Machine-learning estimates for materials that may not exist (not first-principles results)

| Crystal | Symmetry | Case | Method | Remark | Result |
|---|---|---|---|---|---|
| SrFeSbO₅ | Pbam, No. 55 | - | ML-r2SCAN+U and HSE06 | - | ε_inf 3.8 |
| Bi₂S₃(100)/rutile PdO₂(101) | - | - | ML-r2SCAN+rVV10 with HSE06 band edges | - | valence-band offset (Bi₂S₃ minus PdO₂) 0.4 eV |
| C₅H₉N₉ | P2₁/m, No. 11 | temp. 300 K | ML-r²SCAN | - | isotopically pure κph 1.9 W m-1 K-1 |
| Mn₅Zn₈Ni₄Rh | P6̄m2, No. 187 | - | ML-r²SCAN | without LO-TO splitting | highest-frequency Γ mode without LO–TO splitting 259 cm-1 |
| Mg₅SeS₄ | C2/m, No. 12 | S interstitial | ML-HSE | further charges may be stable | (+/0) level relative to the valence band maximum 0.4 eV |
| Ni₃PtGe₄ | P2₁/m, No. 11 | - | ML-r²SCAN | without LO-TO splitting | highest-frequency Γ mode without LO–TO splitting 282 cm-1 |
| two-layer GaSnTe slab | - | - | ML-r2SCAN+rVV10 | this method failed a lab check | work of separation W_sep 0.24 J m⁻² |
| Y6TeO12 | R-3 | interstitial As, in the growth that favours it most | ML-r2SCAN with HSE06 band edges | further charges may be stable | defect formation energy E^f for a mid-gap Fermi level 4.7 eV |
| ZnS(110) covered by Mo₂C | - | - | ML-r²SCAN | - | specific interface energy γi 1.6 J m⁻² |
| glassy P₀.₈₁Hf₀.₁₉O₂.₄₁ | - | - | ML-r²SCAN | a learned potential made the glass | static relative permittivity εr 6.0 |
| Na₂PtO₂(001)/Sr₂Nb₂O₇(010) | - | - | ML-r2SCAN+rVV10 with HSE06 band edges | - | valence-band offset (Na₂PtO₂ minus Sr₂Nb₂O₇) 2.9 eV |
| ML GeSe contacted by Ir(110) | - | - | ML-r2SCAN+rVV10 | - | unrelaxed work of adhesion 4.3 J m⁻² |
| Cs₂O(0001)/tetragonal ZrO₂(001) | - | - | ML-r2SCAN+rVV10 with HSE06 band edges | - | valence-band offset (Cs₂O minus ZrO₂) 4.8 eV |
| Ba2InF7 | C2/c | - | ML-r2SCAN+rVV10 | - | incompressibility 66 GPa |
| La₄MnAl₂Si₃ | Pnma, No. 62 | - | ML-r²SCAN | - | ħω_p 1.5 eV |
| ZrW₂(100)/CaNb₂O₄(100) interface | - | - | ML-r2SCAN+rVV10 | this method failed a lab check | W_sep 2.4 J m⁻² |